Compound & Method & Remark & Electron barrier [eV] \\
\hline
film of P-3m1 Sb2Te(0001) on Fm-3m Rb2PtCl6(111) & ML-r2SCAN+rVV10 with HSE06 band edges & this method failed a lab check & 0.52 \\
ScNi$_2$(100)/K$_3$OI(100), coincidence cell 2 & ML-r2SCAN+rVV10 with HSE06 band edges & this method failed a lab check & -0.17 \\